According to ML-r²SCAN+rVV10, amorphous germanium-arsenic-selenium (13 at.% Ge, 41 at.% As and 46 at.% Se) (remark: a learned potential made the glass) has an E of 18.1 GPa.